All values below are estimates from a machine-learned model of what the named method would give, not calculations or measurements. Some random noise has been added.

At the ML-HSE06 level, the neutral complex binding energy for the N-on-Te substitution and Sb substituting for Te in adjacent positions in the CdTe (F-43m) lattice is 0.0 eV.
If ML-r2SCAN is used for one Ga atom in place of a host Si atom at the interface between amorphous Al2O3 and Si(001) (remark: an idealized interface; a learned potential made the glass), the resulting segregation energy per dopant atom is -0.4 eV.
For reference, the ML-HSE06 neutral complex binding energy for the nearest-neighbour configuration of substitutional Be on the Si site and an extra C atom between lattice sites in silicon is 2.3 eV.
The ML-r2SCAN functional places the separation energy per unit area (after relaxation, impurity kept on the side that minimizes the energy) for Bi(0001) bonded to NiSi2(110) (fluorite structure) with 8.2 Ti atoms per square nanometre in between (remark: not checked against measurements) at 1.5 J/m2.
The ML-r2SCAN result for the interfacial work of separation of an overlayer of Pt(001) on LiTaO3(10-10) (lithium niobate structure) with S at a coverage of 1.12 ML at the buried interface (remark: not checked against measurements) is 0.17 J/m².
Modelling Sb substituting for Si at the interface between amorphous Ta0.9Nb0.1O2.5 and Si(001) (remark: an idealized interface; a learned potential made the glass) with ML-r2SCAN, one finds that the interface segregation energy (lowest-energy interface site minus semiconductor bulk site) is -0.66 eV.
Note that the ML-HSE06 neutral-pair binding energy (positive when the pair is more stable than its separate neutral parts) for a defect pair in monolayer WS2 with one Cd atom in place of a host W atom next to F on the S sublattice is 2.95 eV.
Density functional theory with ML-HSE06 puts the neutral-pair binding energy for an interstitial Al atom with Ba occupying one In site as its nearest neighbour in InGaAs2 at about 1.5 eV.
The table lists the ML-HSE06 pair stabilization energy (energy saved by combining two neutral defects into a neutral complex) for a single vanadium interstitial in the first coordination shell of a single P atom replacing S in bulk 2H-WS2 as 2.06 eV.
When Al occupying one Ga site as a nearest neighbour of a single Ti atom replacing Ga in wurtzite GaN is treated with ML-HSE06, the binding energy (cost of moving the two defects far apart, all species neutral) is about 0.88 eV.
The neutral complex binding energy that ML-HSE06 assigns to Cl occupying one N site in the first coordination shell of an interstitial C atom in cubic BN is 2.3 eV.
We consider the Sn(100)/Pd2Si(10-11) (Fe2P structure) junction incorporating an amount of S equivalent to 0.93 ML (remark: this method has passed no lab check, and failed one on pairs that react), for which the ML-r2SCAN+rVV10 relaxed interfacial work of separation is 1.3 J/m2.
